SnHf10O21 [P-1, No. 2] by ML-r2SCAN → predicted smallest same-k valence-to-conduction gap with SOC 3.1 eV
ScCs2Br5 [I4mm, No. 107] by ML-HSE06 → predicted smallest same-k valence-to-conduction gap with SOC 4.6 eV
InLuBa2Te5 [Cmc21, No. 36] by ML-r2SCAN+rVV10 → predicted smallest same-k valence-to-conduction gap with SOC 0.9 eV
GaAgI4 [I-4, No. 82] by ML-HSE06 → predicted smallest same-k valence-to-conduction gap with SOC 3.0 eV
YBiTe3 [P21/m, No. 11] by ML-GW (G₀W₀@r2SCAN) → predicted smallest same-k valence-to-conduction gap with SOC 1.0 eV
Cd2AsF10H [P3221, No. 154] by ML-r2SCAN+rVV10 → predicted smallest same-k valence-to-conduction gap with SOC 4.6 eV
SnCa4Te5 [I4, No. 79] by ML-HSE06 → predicted smallest same-k valence-to-conduction gap with SOC 1.9 eV
BiGa2O6Sb [C2/m, No. 12] by ML-r2SCAN → predicted smallest same-k valence-to-conduction gap with SOC 2.8 eV
CdZnAsBr [R3m] by ML-r2SCAN+rVV10 → predicted smallest same-k valence-to-conduction gap with SOC 1.0 eV
P14H10Hg2S2 [P-1] by ML-HSE06 → predicted smallest same-k valence-to-conduction gap with SOC 2.9 eV
Pb3Ba2O8 [C2/m, No. 12] by ML-HSE06 → predicted smallest same-k valence-to-conduction gap with SOC 2.7 eV
SiSeO4 [Cmcm, No. 63] by ML-HSE06 → predicted smallest same-k valence-to-conduction gap with SOC 5.5 eV